Machine-learning estimates, not calculations

Task: estimate the ML-estimated r2SCAN result for silicon-vacancy-assisted migration of silicon-site vanadium in 4H-SiC [P63mc] (2+ charge state).
Answer: migration barrier 5.59 eV